- ZnPuF₆ (space group No. 225), 300 K: ML-DFT-r2SCAN 50% thermal conductivity accumulation frequency 61.8 cm-1
- CsAlSi₂O₆ (space group No. 15), 300 K: ML-DFT-r2SCAN 50% thermal conductivity accumulation frequency 132 cm-1
- NaReSiO₆ (space group No. 149), 300 K: ML-DFT-r2SCAN 50% thermal conductivity accumulation frequency 73.0 cm-1
- BaSr₃Hf₂Zn₂S₁₀ (space group No. 36), 300 K: ML-r2SCAN+rVV10 50% thermal conductivity accumulation frequency 37.6 cm-1
- aluminum tantalate (space group No. 2), 300 K: ML-DFT-r2SCAN 50% thermal conductivity accumulation frequency 65.9 cm-1
- IrSnS (space group No. 198), 300 K: ML-DFT-r2SCAN 50% thermal conductivity accumulation frequency 49.7 cm-1
- silver gallium oxide (space group No. 166), 300 K: ML-DFT-r2SCAN 50% thermal conductivity accumulation frequency 93 cm-1
- Ca₂MnMoO₅ (space group No. 62), 300 K: ML-r2SCAN+U 50% thermal conductivity accumulation frequency 67.6 cm-1
- AuVO₄ (space group No. 2), 300 K: ML-DFT-r2SCAN 50% thermal conductivity accumulation frequency 47.7 cm-1
- Li₆SbAs (space group No. 141), 300 K: ML-r2SCAN+rVV10 50% thermal conductivity accumulation frequency 56.9 cm-1
- double perovskite neodymium magnesium titanate, 300 K: ML-DFT-r2SCAN 50% thermal conductivity accumulation frequency 55.3 cm-1
- MnZrSe₃ (space group No. 11), 300 K: ML-r2SCAN+rVV10 50% thermal conductivity accumulation frequency 42.0 cm-1
- Cs₄PbO₄ (space group No. 2), 300 K: ML-DFT-r2SCAN 50% thermal conductivity accumulation frequency 21.8 cm-1
- Cu₂BeSnSe₄ (space group No. 121), 300 K: ML-DFT-r2SCAN 50% thermal conductivity accumulation frequency 33.3 cm-1
- Cs₃Ca₃YCuSe₄S₄ (space group No. 12), 300 K: ML-DFT-r2SCAN 50% thermal conductivity accumulation frequency 35.9 cm-1
- Au₄TiSe₄ (space group No. 121), 300 K: ML-DFT-r2SCAN 50% thermal conductivity accumulation frequency 17.3 cm-1
- SrNi4S5 (space group P-3), at 300 K: ML-r2SCAN+U 50% thermal conductivity accumulation frequency 53.1 cm-1
- Sr₄P₂Te (space group No. 122), 300 K: ML-r2SCAN+rVV10 50% thermal conductivity accumulation frequency 42.2 cm-1
- Hg₂CdTe₂S (space group No. 36), 300 K: ML-r2SCAN+rVV10 50% thermal conductivity accumulation frequency 20.5 cm-1
- double perovskite Ca₂GaTaO₆, 300 K: ML-DFT-r2SCAN 50% thermal conductivity accumulation frequency 74.5 cm-1
- Y₂RuO₅ (space group No. 194), 300 K: ML-DFT-r2SCAN 50% thermal conductivity accumulation frequency 65.8 cm-1
- GaMoO4 (space group Cmmm), at 300 K: ML-r2SCAN+U 50% thermal conductivity accumulation frequency 112 cm-1
- SrAc2O4 (space group C2/m), at 300 K: ML-r2SCAN+rVV10 50% thermal conductivity accumulation frequency 46.0 cm-1
- Ho3ErMg2Te8 (space group P21), at 300 K: ML-r2SCAN+rVV10 50% thermal conductivity accumulation frequency 24.9 cm-1